Estimates, from a fitted model

For each compound: ML-estimated lattice component of the thermal conductivity [W/(m K)]; ML-estimated Knoop hardness [HV]; ML-estimated bulk modulus K [GPa]; ML-estimated formation enthalpy per atom [eV/atom]; ML-estimated total thermal conductivity [W/mK]
NbNiGe = 7.0 699 180 -0.52 10.5
monoclinic NiSb2S4 (#14) = 1.90 139 33 -0.37 1.58
Eu(BeSb)2 = 6.6 453 51 -0.50 6.6
Yb0.3Co3.4Ni0.6Sb12 = 2.79 541 90 -0.17 3.67
Sr4CdGe4As6 = 1.18 394 49 -0.71 1.06
Ho3BiO6 = 2.75 734 120 -3.2 1.68
VPOs = 14.0 1010 240 -0.59 8.7
KNd3GeSe7 = 0.86 373 47 -1.7 0.72
Tl3SbIrS6 = 0.95 100 31 -0.36 0.68
Ca3GaAs3 = 1.72 394 51 -1.1 1.81
SrBi2Te = 0.98 106 39 -0.9 6.6
trigonal TiOS (#164) = 3.92 376 73 -2.3 5.1
Ag2CdSe2 = 0.441 60 57 -0.35 0.444
Fe2.92Nd0.08S4 = 4.44 242 49 -0.61 3.18
CuAuO = 2.77 170 100 -0.32 3.52
Ba5Ga2Sb6 = 0.78 231 34 -1.0 0.91
CrN0.79Sb0.21 = 11.1 1226 180 -0.51 6.5
MgCuH = 5.01 427 71 -0.10 74
Mg3Sb1.5Bi0.49Te0.0094Se0.0006 = 0.79 62 41 -0.46 1.24
Ni2HgGeTe4 = 1.11 195 44 -0.21 1.22
CdK2Sc4Te4 = 2.13 225 41 -1.1 2.50
MnPdP6 = 10.5 844 110 -0.35 6.5
CaAl2P2 = 10.7 578 72 -0.9 9.3
FeLiSi = 8.0 599 75 -0.29 7.2
NbInAg2O5 = 1.97 473 120 -1.7 1.55
LuNb3CuS11 = 2.75 372 66 -1.1 1.82
Bi3Ir = 2.31 235 80 -0.13 2.33
PrCrSb3 = 2.06 299 80 -0.62 8.2
Cu0.01Bi1.6Sb0.4S3 = 0.87 116 35 -0.30 0.67
YAgP2 = 3.70 408 90 -0.9 18.6
SrGdAgTe3 = 1.01 146 39 -1.4 0.85
Eu0.96Fe3.97Mg0.03Te11.94 = 1.53 243 55 -0.35 1.08